README: all listed values are machine-learned estimates of what the stated method would give and should not be cited as calculations or measurements. Some random noise has been added.

For reference, the surrogate r2SCAN energy of segregation (dopant at the optimal interface site minus dopant in the semiconductor) for the HfNi2Si2/Si(111) heterointerface hosting nickel at an interstitial site (remark: an idealized interface) is -1.9 eV.
Note that the surrogate HSE06 cluster binding energy (isolated neutral vacancy and dopants minus the neutral cluster) for the dopant-decorated vacancy PB2V in diamond cubic Si (Fd-3m) is about 2.8 eV.
The surrogate r2SCAN value of the interface segregation energy for a single lithium interstitial where Ni3Ge meets Ge(110) (remark: an idealized interface) is -0.8 eV.
Property: E_bind for neutral pair from neutral constituents (positive if bound); system: Si on Zr's site next to interstitial Pd in HfZrO4 (Pc, an ordered alloy); surrogate HSE06 value: 2.65 eV.
Applied to a complex of zinc-site niobium and interstitial palladium in zinc-blende SeZn, surrogate HSE06 gives the pairing energy for neutral pair from neutral constituents (positive if bound) as 2.0 eV.
The surrogate HSE06 functional places the binding energy for neutral pair from neutral constituents (positive = bound) for a Pd(Ca)-F(i) pair in cubic CaF2 (Fm-3m, #225) at about 6.4 eV.
For a system consisting of an interstitial sodium atom at the boundary between Si(001) and a film of Zr2Ag (remark: an idealized interface), the surrogate r2SCAN interface segregation energy (referenced to the dopant inside the semiconductor, negative if the best interface site attracts it) is about -2.0 eV.
Our surrogate HSE06 estimate of the binding energy for neutral pair from neutral constituents (isolated defects minus complex) for C on Si's site next to interstitial Sc in beta-Si3N4 (P63/m) is 1.8 eV.
Note that the surrogate HSE06 pair binding energy (neutral defects, positive if bound) for tantalum at a substitutional site complexed with lanthanum at a substitutional site in α-germanium is 3.04 eV.
The surrogate HSE06 data give the complex binding energy for neutral pair from neutral constituents (positive = bound) for a vacancy–sulfur defect pair (VSi–SN) in β-Si3N4 (P63/m, No. 176) as 7.30 eV.
Checked the surrogate HSE06 E_b (neutral defects, > 0 is attractive) for the complex formed by S at the O position and W at the Sn position (S_O–W_Sn) in α-SnO (P4/nmm) and got 0.2 eV.
Question: For the Ga_Cu–S_O center in cuprite (Cu2O), what is the binding energy Eb (neutral pair from neutral constituents, energy released on pairing) in surrogate HSE06? Answer: about -0.4 eV.
